Learned estimates of DFT results for real and hypothetical materials

With ML-DFT (r2SCAN), we obtain for Pd and Fe on each other's sites in Sc2FePd9 [P4/mmm] (charge: 0) an E_f (close antisite pair) of 0.21 eV.
With ML-r2SCAN+rVV10, we obtain for N and H on each other's sites in C8H12CdN10O2 [Cc] (charge: 0) an E_f (close antisite pair) of 0.32 eV.